Estimated by a model fitted to DFT

SrSn(010) (Cmcm)/MgBr2(0001) (P-3m1) stack by ML-r2SCAN+rVV10 (remark: this method failed a lab check: work of separation) → work of separation 0.36 J m⁻²